According to ML-r2SCAN, the (0001) surface of In6TeO12 [R-3] has an energy of filled surface states above the top of the valence band of 0.221 eV.
According to ML-r2SCAN, the (010) surface plane of monoclinic La₆Zn₆TeO₁₈ [P2₁/c, No. 14] has an energy of filled surface states above the top of the valence band of 0.264 eV.
According to ML-r2SCAN, the (10-10) surface of PdAs2O6 [P-31m] has an energy of filled surface states above the top of the valence band of 0.70 eV.
According to ML-r2SCAN, the (110) surface plane of monoclinic La₃Si₂Te₈I [C2/c, No. 15] has an energy of filled surface states above the top of the valence band of 0.215 eV.
At the ML-r2SCAN level, the (010) surface of LaBiHf2O7 [Cc] shows an energy of filled surface states above the top of the valence band of 0.269 eV.
At the ML-r²SCAN+U level, the (001) surface plane of triclinic SrNiP₂O₇ [P1̄, No. 2] shows an energy of filled surface states above the top of the valence band of 0.510 eV.
At the ML-r²SCAN+rVV10 level, the (011) surface plane of orthorhombic K₂NaInP₂ [Ibam, No. 72] shows an energy of filled surface states above the top of the valence band of 0.183 eV.
According to ML-r²SCAN+U, the (310) surface plane of cubic cadmium ferrite [Fd3̄m, No. 227] has an energy of filled surface states above the top of the valence band of 0.474 eV.
According to ML-r2SCAN, the (100) surface plane of monoclinic Li₃BaHoO₄ [P2₁/m, No. 11] has an energy of filled surface states above the top of the valence band of 0.183 eV.
According to ML-r²SCAN+rVV10, the (010) surface plane of orthorhombic Ag₃NbSe₂S₂ [Cmm2, No. 35] has an energy of filled surface states above the top of the valence band of 0.251 eV.
At the ML-r²SCAN+rVV10 level, the (100) surface of Sr2YAlS5 [Pnma] shows an energy of filled surface states above the top of the valence band of 0.488 eV.
According to ML-r2SCAN, the (100) surface plane of tetragonal HgZnGe₂P₄ [I4̄, No. 82] has an energy of filled surface states above the top of the valence band of 0.149 eV.
At the ML-r2SCAN level, the (110) surface plane of cubic lanthanum hafnate [Fd3̄m, No. 227] shows an energy of filled surface states above the top of the valence band of 0.420 eV.
At the ML-r2SCAN level, the (100) surface plane of tetragonal RaFe₂S₄ [I4/m, No. 87] shows an energy of filled surface states above the top of the valence band of 0.148 eV.
At the ML-r²SCAN+rVV10 level, the (102̄) surface plane of monoclinic Bi₃SbSe₆ [P2₁/m, No. 11] shows an energy of filled surface states above the top of the valence band of 0.136 eV.
At the ML-r2SCAN level, the (11-20) surface of AgTi2(PS4)3 [R-3c] shows an energy of filled surface states above the top of the valence band of 0.246 eV.
At the ML-r2SCAN level, the (110) surface plane of tetragonal SrNi₃Se₂O₉ [P4₂/n, No. 86] shows an energy of filled surface states above the top of the valence band of 0.215 eV.
According to ML-r²SCAN+rVV10, the (110) surface plane of orthorhombic Bi₃InS₆ [Cmc2₁, No. 36] has an energy of filled surface states above the top of the valence band of 0.165 eV.
According to ML-r²SCAN+rVV10, the (010) surface plane of orthorhombic RaMnS₂ [Cmcm, No. 63] has an energy of filled surface states above the top of the valence band of 0.56 eV.
According to ML-r2SCAN, the (101̄0) surface plane of trigonal ZnBeS₂ [P3m1, No. 156] has an energy of filled surface states above the top of the valence band of 0.331 eV.
According to ML-r2SCAN, the (100) surface plane of tetragonal Gd₄TaV₃O₁₆ [I4̄, No. 82] has an energy of filled surface states above the top of the valence band of 0.444 eV.
At the ML-r2SCAN level, the (010) surface plane of monoclinic tantalum oxyphosphate [Cc, No. 9] shows an energy of filled surface states above the top of the valence band of 0.61 eV.
At the ML-r2SCAN level, the (001) surface plane of tetragonal LaAgOSe [P4/nmm, No. 129] shows an energy of filled surface states above the top of the valence band of 0.338 eV.
At the ML-r2SCAN level, the (102̄) surface plane of monoclinic SmMoO₄Cl [P2₁/c, No. 14] shows an energy of filled surface states above the top of the valence band of 0.187 eV.